These calculated values have been blurred a little, so none is exact

When the nearest-neighbour pair of a single S atom replacing N and one N atom in an interstitial position in wurtzite AlN is calculated with approximate HSE06 (remark: S_N–N_i(+4) has rearranged away from the named sites; S_N–N_i(+4) may not be converged), the charge-conserving binding energy for S_N(+1) + N_i(+3) → S_N–N_i(+4) is -0.05 eV.
We ran approximate HSE06 on Sn on Ga's site next to Zn on Ga's site in InGaZnO4 (space group P2/m) (an ordered alloy) and found that its binding energy of the +1 complex is 0.04 eV.
When a vacancy on the O sublattice immediately neighbouring an empty Y lattice site in bixbyite Y2O3 is calculated with approximate HSE06, the energy lowering upon pairing, v_O(+1) + v_Y(-3) → v_O–v_Y(-2) is 1.45 eV.
When the Ga_Si substitutional defect as a nearest neighbour of substitutional Si on the C site in 4H-SiC is calculated with approximate HSE06 (remark: Ga_Si–Si_C(+1) can rearrange into a lower defect; Ga_Si–Si_C can rearrange into a lower defect), the binding energy (positive if they attract) (Ga_Si(0) + Si_C(+1) → Ga_Si–Si_C(+1)) is 1.73 eV.
We ran approximate HSE06 on the first-neighbour pair formed by Zr on the Hf sublattice and Al occupying one Hf site in polar orthorhombic HfO2 (remark: the host may rearrange around Al_Hf(+1)) and found that its binding energy (positive if they attract) (Al_Hf(+1) + Zr_Hf(0) → Al_Hf–Zr_Hf(+1)) is 0.18 eV.
When the Sr-on-Zr substitution and one Sr atom in place of a host Zr atom side by side in m-ZrO2 is calculated with approximate HSE06 (remark: the host may rearrange around Sr_Zr–Sr_Zr(0); the host may rearrange around Sr_Zr(0)), the binding energy, neutral complex from neutral partners is 1.28 eV.
We ran approximate HSE06 on the 1NN complex of an interstitial H atom with interstitial H in tetragonal rutile SnO2 and found that its binding energy (positive if they attract) (between neutral defects) is -0.62 eV.
We ran approximate HSE06 on the nearest-neighbour pair of the Si monovacancy and the Sb_Si substitutional defect in silicon and found that its E_B (neutral) is 2.37 eV.